Rough figures, taken from calculations and perturbed at random

## zincite (ZnO), Cl on the O site neighboring a missing Zn atom
approximate DFT-HSE06 results
E_bind for (Cl(O)–v(Zn)) (q = 0) formed from Cl(O) (q = +1) + v(Zn) (q = -1) (> 0 is attractive): 1.59 eV

## o-HfO2 (Pca21, #29), Al on the Hf site neighboring F on the O site
approximate DFT-HSE06 results
remark: the host may rearrange around Al_Hf–F_O(+2); the host may rearrange around Al_Hf(+1)
E_bind for (Al(Hf)–F(O)) (q = +2) formed from Al(Hf) (q = +1) + F(O) (q = +1) (> 0 is attractive): 0.08 eV